Output of a DFT surrogate (not simulated directly):

orthorhombic Li2ZnGeS4 (Pmn21), Li vacancy (V_{Li}); ML-HSE06 (remark: further charges may be stable); trap depth E_c − E_t (0/-1) 2.9 eV